triclinic NaBa4Ge2ON5 [P-1, triclinic] by ML-r²SCAN => formation energy -0.94 eV/atom
CaGa3BSe7 [Pmn21], temperature: 300 by ML-r2SCAN+rVV10 => mean lattice thermal conductivity with one isotope of each element at 300 K by the Boltzmann equation in r2SCAN 0.82 W/(m K)
BaSiO3 [P63/mmc], (10-14) surface, from the bulk band edges by ML-r²SCAN => ionization potential 5.70 eV
cubic SrPt4Sn [F-43m, cubic] by ML-r²SCAN => formation energy -0.58 eV/atom